Task: estimate the ML-r²SCAN result for Pd4Fe3Sn in Im-3m.
Answer: ħω_p (intraband, unscreened) 5.00 eV

Task: estimate the ML-r²SCAN result for GeO in P21/c.
Answer: sum of infrared (IR) band intensities 1674 km/mol

Task: estimate the ML-r2SCAN+U and HSE06 result for CaMo<sub>2</sub>Ni<sub>2</sub>O<sub>12</sub>Sr<sub>3</sub> in P1.
Answer: piezoelectric voltage constant g<sub>33</sub> maximized over crystal orientation 15 mV m/N

Task: estimate the ML-r²SCAN result for Au<sub>6</sub>CoMg<sub>9</sub>Pt<sub>2</sub> in P-31m.
Answer: energy of the lowest non-ferromagnetic order relative to the ferromagnetic state -8 meV per magnetic atom

Task: estimate the ML-r2SCAN shifted to the HSE06 gap result for Ba2Zn(AsO4)2 in C2/m.
Answer: optical anisotropy Δn in the long-wavelength limit 0.028

Q: What does ML-r²SCAN give for Al<sub>2</sub>SrZn<sub>3</sub> in Pmc2<sub>1</sub>?
A: The √⟨v_F²⟩ is 6.44 ×10⁵ m/s.

Q: What does ML-r²SCAN give for AuDyIrPd in Amm2?
A: The 66 component of the elastic stiffness tensor in Voigt notation is 68.9 GPa.

Q: What does ML-r²SCAN give for Al<sub>6</sub>O<sub>18</sub>ScSr<sub>6</sub>Y in R-3?
A: The Poisson's ratio is 0.253.